A fitted model's guesses for materials that may not exist

| Compound | Space group | System | Functional | Result |
|---|---|---|---|---|
| Ba2MnO3F | P4/nmm | - | ML-r²SCAN+U and HSE06 | static dielectric constant κ 17 |
| CuMn2Sn | Fm-3m | (1 0 0) face | ML-r2SCAN | specific surface energy 1.2 J/m² |